Task: estimate the ML-r²SCAN+rVV10 result for Na2ScIn3Ga6 [I4/mcm].
Answer: formation energy from the elements -0.2 eV atom⁻¹

Task: estimate the ML-r²SCAN+rVV10 result for Sc2Cr2SiO11 [R-3].
Answer: formation energy from the elements -2.6 eV atom⁻¹

Task: estimate the ML-r²SCAN result for KNbSeSO9 [P1].
Answer: formation energy from the elements -1.7 eV atom⁻¹

Q: What does ML-r²SCAN+rVV10 give for AgLa2O2N [P-3m1]?
A: The formation energy from the elements is -2.3 eV atom⁻¹.